non-crystalline ZnO-In2O3-MgO (21.2 mol% In2O3 and 18.2 mol% MgO, balance ZnO) by ML-r2SCAN+rVV10 (remark: a learned potential made the glass) → Young's modulus 102 GPa
Fe2AlO4 (C2/c), at 300 K by ML-r2SCAN+U → isotopically pure lattice thermal conductivity 13.0 W/(m K)
LaLuHg3S6 (P-1), Hg migration by the interstitial mechanism, charge: 2, path: the easiest by ML-r2SCAN on a learned potential's paths → migration barrier 0.49 eV
Pnma K2SO4(100) on P4/mmm TiAl(110) by ML-r2SCAN+rVV10 (remark: this method failed a lab check) → work of separation 0.62 J/m²
orthorhombic SrPdPt2O6 (Cmmm), Pm substituting for Pt (Pm(Pt)) by ML-r2SCAN with HSE06 band edges (remark: further charges may be stable; 4f levels left out) → transition level above valence band (0/-1) 0.14 eV
cubic Ca3La3Al11Ir9 (F-43m) by ML-r²SCAN → phonon-limited resistivity at 300 K 108 μΩ cm
orthorhombic MgSnO3 (magnesium metastannate) (Pcca), at 300 K by ML-r²SCAN → isotopically pure lattice thermal conductivity 8.5 W/(m K)
NbN(100)/1L-MoSSe (Se side down) contact by ML-r2SCAN+rVV10 → unrelaxed work of separation 0.95 J/m²
orthorhombic Sr3Gd4Hf9In16 (Pmn21), (010) surface by ML-r2SCAN+rVV10 → surface energy 0.98 J/m2
hexagonal YTi3AuB (P6/mmm) by ML-r²SCAN → shear modulus 61 GPa
triclinic Ba4TiN4 (P-1), (10-1) surface by ML-r²SCAN → surface energy 0.48 J/m2
orthorhombic K3Rb9Ge4Se3S9 (Cmc21) by ML-HSE → estimated band gap 2.67 eV
CuAu(101) bonded to rock salt-structured NaCl(001) by ML-r2SCAN+rVV10 (remark: this method failed a lab check) → work of separation 0.41 J/m²
monoclinic Cu2CdGe4S10 (P2/m) by ML-r²SCAN → shear modulus 16.5 GPa
Ta(110)/1L-WSi2N4 contact by ML-r2SCAN+rVV10 with HSE06 band edges (remark: this method failed a lab check) → electron barrier 1.29 eV
triclinic Sc2Po4BiSb3S4 (P-1) by ML-r2SCAN+rVV10 → mean electron effective mass 0.210 m_e
rhombohedral SrPdF6 (R-3), Sr-site vacancy (V(Sr)), in the growth that favours it most by ML-r2SCAN with HSE06 band edges (remark: further charges may be stable) → formation energy with Fermi level in mid gap 2.38 eV
orthorhombic Zn5Ga3 (Pbam), Ga and Zn on each other's sites, charge: 0 by ML-r²SCAN → energy to exchange two nearby atoms -0.02 eV
trigonal MnFeSn (P-3m1) by ML-r²SCAN → mean linear thermal expansion at 300 K 18.1 ppm/K
cubic Ca3Zn3Mo2O12 (Ia-3d) by ML-r²SCAN (remark: without LO-TO splitting) → highest zone-center phonon frequency 814 cm-1
non-crystalline Hf0.96Al0.04O1.98 by ML-r2SCAN+rVV10 (remark: a learned potential made the glass) → formation energy -3.71 eV/atom
tetragonal LiAl3As2S2 (P-4m2) by ML-r²SCAN → electronic permittivity by r2SCAN 5.82
Fr2ScTi2O2F9 (R3) by ML-r2SCANh (remark: without LO-TO splitting) → highest zone-center phonon frequency 854 cm-1
InBi/SiGe(001) Schottky junction by ML-r2SCAN with HSE06 band edges (remark: this method failed a lab check) → electron barrier 0.77 eV
orthorhombic MgTa2S4 (Pnnm) by ML-r²SCAN → estimated band gap 0.68 eV
AgCrS2 (P63/mmc) by ML-r²SCAN (remark: without LO-TO splitting) → highest zone-center phonon frequency 409 cm-1
cubic NbN(100)/orthorhombic BaBr2(001) interface by ML-r2SCAN+rVV10 with HSE06 band edges (remark: this method failed a lab check) → electron barrier 1.27 eV
amorphous Si52La48 oxynitride with 20% N by ML-r²SCAN (remark: a learned potential made the glass) → estimated gap with tail states 3.48 eV
cubic ZrIr3(111) deposited on SiO2(110) (I-42d) by ML-r2SCAN+rVV10 (remark: this method failed a lab check) → work of separation 2.32 J/m²
YGa5Ni2Pd6Au2 (Pm-3m) by ML-r²SCAN → formation energy -0.54 eV/atom
rhombohedral Zn3InPTe3 (R3m), neutral Zn-site vacancy (V(Zn)), Zn-rich by ML-r2SCAN+rVV10 → formation energy 2.22 eV
CoSc/a-Al2O3, with 2 interfacial O atoms per nm² by ML-r²SCAN (remark: a learned potential made the glass; this method failed a lab check) → effective work function 3.43 eV